Estimated by a model fitted to DFT

4H-SiC, Ag-on-C substitution with the F_C substitutional defect as its nearest neighbour by estimated HSE06 → binding energy (positive if they attract) (Fermi level at the valence band's top) 0.1 eV
monoclinic HfO2 (P21/c), Ag substituting for Hf adjacent to a single C atom replacing O by ML-HSE06 (remark: shallow levels aren't counted) → thermodynamic +4/+3 level above the valence band 1.25 eV